Surrogate-model predictions

With estimated r²SCAN+rVV10, we obtain for cubic TiC(100) covered by hexagonal Hf(10-10) an interfacial work of separation of 3.71 J/m^2. Calculations on olivine-type BeAl₂O₄(100) covered by CsCl-type TmTl(111) with estimated r²SCAN+rVV10 (remark: this method failed a lab check: work of separation) yield an interfacial work of separation of 2.5 J/m^2. Calculations on cubic LaMg₂(100) covered by tetragonal TiAl(110) with estimated r²SCAN+rVV10 yield an interfacial work of separation of 1.98 J/m^2. With estimated r²SCAN+rVV10, we obtain for tetragonal TiAl₃(112) covered by orthorhombic Nb₂C(100) an interfacial work of separation of 3.25 J/m^2. Calculations on CsCl-type NdCd(100) covered by 413 MAX phase AlTi₄N₃(0001) with estimated r²SCAN+rVV10 yield an interfacial work of separation of 2.96 J/m^2. With estimated r²SCAN+rVV10, we obtain for B2 TbMg(111) covered by hexagonal Nb₂GaC(0001) an interfacial work of separation of 3.06 J/m^2. Calculations on hexagonal Ru(10-11) covered by CsCl-type LiTl(111) with estimated r²SCAN+rVV10 yield an interfacial work of separation of 2.74 J/m^2. Calculations on hexagonal Ti(0001) covered by TiSi₂(111) [Fddd] with estimated r²SCAN+rVV10 yield an interfacial work of separation of 3.88 J/m^2. Calculations on hexagonal TiB₂(10-11) covered by hexagonal BaAg₅(10-10) with estimated r²SCAN+rVV10 yield an interfacial work of separation of 1.8 J/m^2. Calculations on Pm-3m MgAg(100) on R-3m MgAl2Se4(0001) with estimated r²SCAN+rVV10 (remark: this method failed a lab check: work of separation) yield an interfacial work of separation of 0.37 J/m^2. Calculations on cubic LaN(100) covered by CsCl-type HoHg(110) with estimated r²SCAN+rVV10 (remark: this method failed a lab check: work of separation) yield an interfacial work of separation of 1.54 J/m^2. Calculations on I41/amd WB(112) on Cmcm VB(010) with estimated r²SCAN+rVV10 yield an interfacial work of separation of 6.39 J/m^2. Calculations on Im-3m W(110) on R-3m SmSI(0001) with estimated r²SCAN+rVV10 (remark: this method failed a lab check: work of separation) yield an interfacial work of separation of 0.51 J/m^2. Calculations on P-3m1 CaZn2As2(10-11) on Pnnm OsAs2(010) with estimated r²SCAN+rVV10 yield an interfacial work of separation of 0.66 J/m^2. With estimated r²SCAN+rVV10, we obtain for bcc Nb(110) covered by L21 Co₂FeAl(100) an interfacial work of separation of 5.23 J/m^2. With estimated r²SCAN+rVV10, we obtain for orthorhombic Pb₃O₄(100) covered by tetragonal NbAs(001) (remark: this method failed a lab check: work of separation) an interfacial work of separation of 3.69 J/m^2. With estimated r²SCAN+rVV10, we obtain for fcc Au(100) covered by rhombohedral Pt₃Te₄(0001) an interfacial work of separation of 1.27 J/m^2. With estimated r²SCAN+rVV10, we obtain for orthorhombic HfGeTe₄(010) covered by cubic SnF₃(111) an interfacial work of separation of 0.22 J/m^2. Calculations on Fm-3m Pt(111) on R-3c Zr3O(10-11) with estimated r²SCAN+rVV10 yield an interfacial work of separation of 5.42 J/m^2. Calculations on cubic SiC₂N₄(100) covered by half-Heusler NdPdBi(110) with estimated r²SCAN+rVV10 yield an interfacial work of separation of 1.18 J/m^2. Calculations on Si₃N₄(0001) (β-silicon nitride structure) with a Co(0001) overlayer with estimated r²SCAN+rVV10 (remark: this method failed its lab check) yield an interfacial work of separation of 2.64 J/m^2. With estimated r²SCAN+rVV10, we obtain for α-Pt₂Si(101) covered by orthorhombic Ir₃Si₄(100) an interfacial work of separation of 2.86 J/m^2. With estimated r²SCAN+rVV10, we obtain for Cmce BaB2Se6(001) on I-42d AgGaS2(101) an interfacial work of separation of 0.29 J/m^2. Calculations on cubic PdCu₃(100) covered by hexagonal Mg(0001) with estimated r²SCAN+rVV10 yield an interfacial work of separation of 2.95 J/m^2.